Approximate values from a learned model for possibly hypothetical materials (not first-principles results).

Calculations on SmSbO4 (space group No. 146) (at 300 K) with ML-DFT-r2SCAN yield an isotopically pure lattice thermal conductivity of 4.3 W/(m K).
Calculations on F on S's site in KCuS (space group Pnma) with ML-DFT-HSE06 (remark: further charges may be stable) yield a transition level above valence band (+1/0) of 1.60 eV.